Surrogate-model predictions

monoclinic hafnium dioxide (No. 14), defect pair of a Ta substitutional on Hf and a Li substitutional on Hf | estimated HSE | binding energy (positive if they attract) (Fermi level at the host's own trapped hole's level) -0.03 eV
4H-carborundum (No. 186), defect pair of an interstitial Ni atom and a S substitutional on C | surrogate HSE | binding energy (positive if they attract) (S_C(0) + Ni_i(0) → S_C–Ni_i(0)) 1.01 eV
sapphire (aluminium oxide), defect pair of an interstitial Ni atom and a Mo substitutional on Al | ML-HSE (remark: shallow levels aren't counted) | transition level above valence band (0/-1) 6.05 eV
hexagonal gallium mononitride, defect pair of an interstitial Na atom and an In substitutional on Ga | ML-predicted HSE | binding energy (positive if they attract) (In_Ga(0) + Na_i(+1) → In_Ga–Na_i(+1)) 0.07 eV
β-gallia, defect pair of an interstitial Na atom and a Li substitutional on Ga | ML-estimated HSE (remark: shallow levels aren't counted) | transition level above valence band (+1/0) 0.96 eV
ordered Hf0.5Zr0.5O2 (No. 7), defect pair of a Si substitutional on Hf and a F substitutional on O, chemically ordered alloy | ML-predicted HSE | binding energy (positive if they attract) (F_O(-1) + Si_Hf(-2) → F_O–Si_Hf(-3)) 0.79 eV
α-quartz silicon(IV) oxide (No. 154), defect pair of an interstitial Cu atom and a N substitutional on O | ML-predicted HSE (remark: shallow levels aren't counted) | transition level above valence band (+1/0) 3.06 eV